Rough figures, taken from calculations and perturbed at random

| Formula | Space group | System | Functional | Remark | Result |
|---|---|---|---|---|---|
| monoclinic hafnium(IV) oxide | P21/c, no. 14 | Al_Hf–N_O | approximate HSE06 | Al_Hf–N_O(+4) has rearranged away from the named sites; the host may rearrange around Al_Hf(+1); the host may rearrange around N_O(+6); N_O(+6) may not be converged | Eb (> 0 is attractive) for Fermi level at the host's own trapped hole's level 2.3 eV |
| elemental silicon | - | N_Si–H_i | approximate HSE06 | - | Eb (> 0 is attractive) for N_Si′ + H_i• -> (N_Si-H_i)× 2.85 eV |
| aluminium nitride | - | Li_Al–S_N | approximate HSE06 | - | Eb (> 0 is attractive) for Fermi energy at the conduction band edge 1.79 eV |
| baddeleyite (zirconium(IV) oxide) | - | Cl_O–Ga_Zr | approximate HSE06 | - | Eb (> 0 is attractive) for Fermi energy at the conduction band edge 1.23 eV |
| sinoite (disilicon dinitride oxide) | - | B_Si–P_Si | approximate HSE06 | - | Eb (> 0 is attractive) for neutral pair from neutral constituents 4.97 eV |
| indium monophosphide | - | N_P–O_P | approximate HSE06 | - | Eb (> 0 is attractive) for Fermi energy at mid-gap -0.03 eV |
| 4H-carborundum | - | S_C–Ti_Si | approximate HSE06 | - | Eb (> 0 is attractive) for Fermi energy at the valence band edge 0.79 eV |
| alpha-aluminum(III) oxide | R-3c, no. 167 | Ca_Al–Y_Al | approximate HSE06 | - | Eb (> 0 is attractive) for Ca_Al× + Y_Al× -> (Ca_Al-Y_Al)× 0.43 eV |
| indium gallium zinc oxide | P2/m, no. 10 | Sn_Ga–v_In, compositionally ordered alloy | approximate HSE06 | the host may rearrange around Sn_Ga–v_In(+1); Sn_Ga–v_In can rearrange into a lower defect; the host may rearrange around v_In(0) | Eb (> 0 is attractive) for Sn_Ga• + v_In× -> (Sn_Ga-v_In)• 0.17 eV |
| β-Ga2O3 | C2/m | Ca on Ga's site next to Zn on Ga's site | approximate HSE06 | the host may rearrange around Ca_Ga–Zn_Ga(+1) | Eb (> 0 is attractive) for Ca_Ga× + Zn_Ga• -> (Ca_Ga-Zn_Ga)• 0.16 eV |
| α-quartz SiO2 | P3221 | Ga on Si's site next to Sn on Si's site | approximate HSE06 | - | Eb (> 0 is attractive) for Ga_Si× + Sn_Si× -> (Ga_Si-Sn_Si)× -0.18 eV |
| gallium mononitride | - | Li_Ga–Sc_Ga | approximate HSE06 | - | Eb (> 0 is attractive) for neutral pair from neutral constituents -0.25 eV |
| hafnium zirconate | Pc, no. 7 | Sc_Hf–Ti_Hf, compositionally ordered alloy | approximate HSE06 | - | Eb (> 0 is attractive) for Sc_Hf′ + Ti_Hf′′ -> (Sc_Hf-Ti_Hf)′′′ -0.44 eV |
| ZrSiO4 | I41/amd | F on O's site next to a vacancy of Si | approximate HSE06 | F_O–v_Si can rearrange into a lower defect; v_Si(0) can rearrange into a lower defect; the host may rearrange around v_Si(0); v_Si can rearrange into a lower defect | Eb (> 0 is attractive) for neutral pair from neutral constituents 6.44 eV |
| 2H-WSe2 | P63/mmc | N on Se's site next to a vacancy of Se | approximate HSE06 | N_Se–v_Se(-2) has its parts in two layers | Eb (> 0 is attractive) for Fermi energy at the conduction band edge -0.28 eV |
| rutile titanium(IV) oxide | - | v_O–v_Ti | approximate HSE06 | sensitive to the host's soft mode; the host may rearrange around v_O–v_Ti(+2); a lower state of v_O–v_Ti(+2) may be missing; the host may rearrange around v_Ti(0) | Eb (> 0 is attractive) for v_O•• + v_Ti× -> (v_O-v_Ti)•• -0.19 eV |
| zinc-blende SiGe | F-43m, no. 216 | H_i–O_i, compositionally ordered alloy | approximate HSE06 | - | Eb (> 0 is attractive) for H_i′ + O_i× -> (H_i-O_i)′ 0.35 eV |